# Surrogate-model predictions for possibly hypothetical materials

1. orthorhombic perovskite-structured YAlO3(001) with a Rh(001) overlayer: ML-r2SCAN+rVV10 with HSE06 band edges electron barrier 3.9 eV
2. Al2O3(11−20) (corundum type) with a Ce(001) overlayer: ML-r2SCAN+rVV10 with HSE06 band edges electron barrier 2.6 eV
3. β-NaFeO2-structured MgSiN2(100) with a Pd(001) overlayer: ML-r2SCAN+rVV10 with HSE06 band edges electron barrier 3.7 eV
4. antifluorite-structured Na2O(111) with a Re(0001) overlayer: ML-r2SCAN+rVV10 with HSE06 band edges electron barrier 2.6 eV
5. rock salt-structured LiF(001) with a Rh(001) overlayer: ML-r2SCAN+rVV10 with HSE06 band edges electron barrier 6.4 eV
6. rock salt-structured SrO(001) with a Cu(111) overlayer: ML-r2SCAN+rVV10 with HSE06 band edges electron barrier 2.5 eV
7. olivine-structured Mg2SiO4(100) with an Ag(001) overlayer: ML-r2SCAN+rVV10 with HSE06 band edges electron barrier 3.5 eV
8. SrO-terminated cubic perovskite-structured SrTiO3(001) with a Cd(0001) overlayer: ML-r2SCAN+rVV10 with HSE06 band edges electron barrier 1.0 eV